Machine-learning estimates, not calculations

Pt$_3$Si(10$\bar{1}$) on a bcc W(100) substrate was studied in ML-predicted r2SCAN+rVV10, where its work of separation equals 5.2 J/m².

FePt(100) on a β-W(100) substrate was studied in ML-predicted r2SCAN+rVV10, where its work of separation equals 5.5 J/m².

I4/mcm Nb5Si3(110) on P-3m1 BaMg2Bi2(0001) was studied in ML-predicted r2SCAN+rVV10 (remark: this method failed a lab check: work of separation), where its work of separation equals 1.9 J/m².

Within ML-predicted r2SCAN+rVV10, the CuAu(101)/Ca-terminated CaZrO$_3$(010) interface (remark: this method failed a lab check: a work of adhesion's change between two substrates) is found to have a work of separation of 1 J/m².

Within ML-predicted r2SCAN+rVV10, Cd(0001) on a MgAl$_2$Se$_4$(0001) substrate (remark: this method failed a lab check: work of separation) is found to have a work of separation of 0.3 J/m².

Within ML-predicted r2SCAN+rVV10, the Nb(110)/Mo-terminated Mo$_3$Si(110) interface (remark: this method has passed no lab check, and failed one on pairs that react) is found to have a work of separation of 4.7 J/m².

Pm(0001) on a LuNbO$_4$(22$\bar{1}$) substrate was studied in ML-predicted r2SCAN+rVV10 (remark: this method failed a lab check: work of separation), where its work of separation equals 1.9 J/m².

Ti$_2$N(111) on an Ag(100) substrate was studied in ML-predicted r2SCAN+rVV10, where its work of separation equals 2.8 J/m².

Within ML-predicted r2SCAN+rVV10, BaSnO$_3$(100) on a BiOI(001) substrate is found to have a work of separation of 0.4 J/m².

Ni$_3$P(100) on a Pt$_6$Si$_5$(001) substrate was studied in ML-predicted r2SCAN+rVV10, where its work of separation equals 3.2 J/m².

Na$_2$O(110) on a LaGaO$_3$(001) substrate was studied in ML-predicted r2SCAN+rVV10, where its work of separation equals 1.7 J/m².

Within ML-predicted r2SCAN+rVV10, SrAg$_5$(0001) on a ZrS$_2$(0001) substrate (remark: this method failed a lab check: work of separation) is found to have a work of separation of 1.1 J/m².